Estimates from a network trained on simulations (not calculations)

According to ML-r²SCAN, the (010) surface of Ba2PtGaN (P21/m) has a vacuum work function of 2.3 eV.
According to ML-r²SCAN, the (100) surface of Co4Os2O (Fd-3m) has a vacuum work function of 4.7 eV.
According to ML-r2SCAN+rVV10, the (110) facet of vanadium silver oxide (V5Ag2O12) (C2/m, No. 12) has a vacuum work function of 5.4 eV.
According to ML-r²SCAN, a Sn4Li2KSi8O24(001) slab (P-1, No. 2) has a vacuum work function of 4.3 eV.
According to ML-r²SCAN, the (100) facet of Ca3Au intermetallic (Pnma, No. 62) has a vacuum work function of 2.7 eV.
At the ML-r2SCAN+rVV10 level, the (10-12) surface of MnPo2 (P-3m1) shows a vacuum work function of 4.8 eV.
At the ML-r²SCAN level, a Mg5SbGa2(001) slab (I4/mcm, No. 140) shows a vacuum work function of 4.0 eV.
At the ML-r2SCAN+rVV10 level, the (113) facet of Rh5AuZn6 intermetallic (Pmmm, No. 47) shows a vacuum work function of 4.8 eV.